ML-r²SCAN predicts that Cs2K3Th3Tl6As3Se7 in P1 has an electron band mass of 0.96 m_0.